ML estimates for possibly hypothetical materials

ML-r2SCAN meta-GGA run on Ta3Co on amorphous ZrO2 (remark: a learned potential made the glass; this method failed a lab check) finished: effective work function = 3.95 eV
ML-r2SCAN meta-GGA run on Cr3Mn on top of a-HfSiO4 (remark: a learned potential made the glass; this method failed a lab check) finished: effective work function = 4.21 eV
ML-r2SCAN meta-GGA run on crystalline MoN on top of a-HfO2, interfacial oxygen 4.5 nm⁻² (remark: a learned potential made the glass; this method failed a lab check) finished: effective work function = 5.09 eV
ML-r2SCAN meta-GGA run on crystalline Sc3Hf on top of a-HfSiO4 (remark: a learned potential made the glass; this method failed a lab check) finished: effective work function = 3.69 eV
ML-r2SCAN meta-GGA run on crystalline MoWC2 on top of a-ZrO2 (remark: a learned potential made the glass; this method failed a lab check) finished: effective work function = 4.21 eV
ML-r2SCAN meta-GGA run on largely disordered Au3Cr on top of a-ZrO2, interfacial oxygen 2 nm⁻² (remark: a learned potential made the glass; this method failed a lab check) finished: effective work function = 4.99 eV
ML-r2SCAN meta-GGA run on Pt3Hf on top of a-SiO2 (remark: a learned potential made the glass; this method failed a lab check) finished: effective work function = 4.59 eV
ML-r2SCAN meta-GGA run on HfRh on top of a-ZrO2 (remark: a learned potential made the glass; this method failed a lab check) finished: effective work function = 3.81 eV
ML-r2SCAN meta-GGA run on V3Y on top of a-ZrO2 (remark: a learned potential made the glass; this method failed a lab check) finished: effective work function = 3.59 eV
ML-r2SCAN meta-GGA run on Ca3Ta on amorphous Al2O3 (remark: a learned potential made the glass; this method failed a lab check) finished: effective work function = 3.28 eV
ML-r2SCAN meta-GGA run on crystalline PdW on top of a-ZrO2 (remark: a learned potential made the glass; this method failed a lab check) finished: effective work function = 4.18 eV
ML-r2SCAN meta-GGA run on largely disordered La3Ni on top of a-HfO2 (remark: a learned potential made the glass; this method failed a lab check) finished: effective work function = 3.33 eV
ML-r2SCAN meta-GGA run on Ba3Co on amorphous ZrO2 (remark: a learned potential made the glass; this method failed a lab check) finished: effective work function = 3.54 eV
ML-r2SCAN meta-GGA run on Cd3Fe on top of a-HfSiO4 (remark: a learned potential made the glass; this method failed a lab check) finished: effective work function = 4.03 eV
ML-r2SCAN meta-GGA run on Hf3Ru on top of a-Al2O3, interfacial oxygen 7 nm⁻² (remark: a learned potential made the glass; this method failed a lab check) finished: effective work function = 3.56 eV
ML-r2SCAN meta-GGA run on VZr on amorphous Al2O3 (remark: a learned potential made the glass; this method failed a lab check) finished: effective work function = 3.63 eV
ML-r2SCAN meta-GGA run on Co3Ir on top of a-HfO2 (remark: a learned potential made the glass; this method failed a lab check) finished: effective work function = 4.41 eV
ML-r2SCAN meta-GGA run on crystalline MoPd on amorphous Al2O3 (remark: a learned potential made the glass; this method failed a lab check) finished: effective work function = 4.63 eV
ML-r2SCAN meta-GGA run on crystalline Ir3Au on top of a-Al2O3 (remark: a learned potential made the glass; this method failed a lab check) finished: effective work function = 5.39 eV
ML-r2SCAN meta-GGA run on crystalline Mo3YC4 on top of a-ZrO2 (remark: a learned potential made the glass; this method failed a lab check) finished: effective work function = 3.74 eV
ML-r2SCAN meta-GGA run on crystalline AlOs on top of a-Al2O3 (remark: a learned potential made the glass; this method failed a lab check) finished: effective work function = 4.35 eV
ML-r2SCAN meta-GGA run on RuW on top of a-HfO2 (remark: a learned potential made the glass; this method failed a lab check) finished: effective work function = 4.10 eV
ML-r2SCAN meta-GGA run on PdZr on top of a-HfO2 (remark: a learned potential made the glass; this method failed a lab check) finished: effective work function = 3.62 eV
ML-r2SCAN meta-GGA run on CrTa on top of a-HfO2 (remark: a learned potential made the glass; this method failed a lab check) finished: effective work function = 3.79 eV